non-crystalline Zr$_{14.2}$Ta$_{10.1}$Hf$_{7.3}$O$_{68.4}$ by ML-r2SCAN (remark: a learned potential made the glass) → static dielectric constant 21.1
amorphous Sn36Zn30Ga21Si13 oxide by ML-r2SCAN (remark: a learned potential made the glass) → static dielectric constant 12.3
non-crystalline Ta$_{16.2}$Hf$_{14.4}$O$_{69.4}$ by ML-r2SCAN (remark: a learned potential made the glass) → static dielectric constant 18.4
non-crystalline (Ga$_{0.6}$B$_{0.4}$)$_2$O$_3$ by ML-r2SCAN (remark: a learned potential made the glass) → static dielectric constant 8.1
non-crystalline La$_{34.7}$Hf$_{2.8}$Mg$_{2.4}$O$_{60.1}$ by ML-r2SCAN (remark: a learned potential made the glass) → static dielectric constant 26.3
non-crystalline Hf$_{21.1}$Al$_{12.2}$La$_{2.5}$O$_{64.2}$ by ML-r2SCAN (remark: a learned potential made the glass) → static dielectric constant 16.3
non-crystalline Ba$_{28.1}$Al$_{15.9}$Hf$_{1.4}$O$_{54.6}$ by ML-r2SCAN (remark: a learned potential made the glass) → static dielectric constant 14.3
amorphous Si39Al38Ge17Nb6 oxide by ML-r2SCAN (remark: a learned potential made the glass) → static dielectric constant 5.99
amorphous Sb70As21Ga9 oxide by ML-r2SCAN (remark: a learned potential made the glass) → static dielectric constant 13.7
non-crystalline germanium-boron-selenium (22 at.% Ge, 38 at.% B and 40 at.% Se) by ML-r2SCAN (remark: a learned potential made the glass) → static dielectric constant 13.1
non-crystalline arsenic-antimony-tellurium-selenium (11 at.% As, 18 at.% Sb, 58 at.% Te and 13 at.% Se) by ML-r2SCAN (remark: a learned potential made the glass) → static dielectric constant 35.8
non-crystalline silicon-tellurium-sulfur (47 at.% Si, 14 at.% Te and 39 at.% S) by ML-r2SCAN (remark: a learned potential made the glass) → static dielectric constant 7.39